Surrogate-model predictions (not simulated directly).

According to ML-r2SCAN+rVV10 with HSE06 band edges, the TiSe2/1L h-BN junction (remark: this method failed a lab check) has a barrier height ΦBn of 4.0 eV.
According to ML-r2SCAN+U, the strontium nickel fluoride Sr2NiF6 (space group P-3m1, No. 164) has a valence-band hole effective mass of 14 m_0.
According to ML-r2SCAN+rVV10, Bi(0001) on Mo2C(110) (ζ-Fe2N structure) (remark: this method failed a lab check) has an ideal work of separation of 2.0 J m⁻².
At the ML-r2SCAN with hybrid band edges level, an a-Ta2O5/GaN stack (remark: a learned potential made the glass; this method failed a lab check) shows a ΔEc (insulator relative to the semiconductor) of 1.3 eV.
At the ML-r2SCAN+rVV10 level, the Pm-3m NiAl(110)/F-43m SiGe(110) interface (remark: this method failed a lab check) shows an ideal work of separation of 2.4 J m⁻².
According to ML-r²SCAN, RbK2CuF8 (space group P2/m) has a formation enthalpy of -2.2 eV per atom.
According to ML-r²SCAN, the (110) surface of barium selenide (space group I4_1md, No. 109) has an E_vac − E_VBM of 4.3 eV.
According to ML-r²SCAN, the Ba-Ca-Ag compound BaCa4Ag (space group C2, No. 5) has a rigidity modulus of 8 GPa.
At the ML-r2SCAN+rVV10 with HSE06 band edges level, I4/mcm SrS2(001) on Pa-3 ZnSe2(100) shows a valence band offset of the film with respect to the substrate of -0.2 eV.
According to ML-r2SCAN on a learned potential's paths, Ca vacancy migration in CaSb4O11 (space group P6_322, No. 182) (ion charge: 2, path: the easiest) has an activation energy for migration of 2.9 eV.
At the ML-r²SCAN level, the cesium potassium aluminum silicide CsKAl2Si2 (space group P4mm, No. 99) shows a rigidity modulus of 13 GPa.
According to ML-r2SCAN with HSE06 band edges, F on Se's site in YScO2Se (space group P21/m) (in the growth that favours it most) (remark: further charges may be stable) has a defect formation energy with EF halfway between the VBM and CBM of 0.9 eV.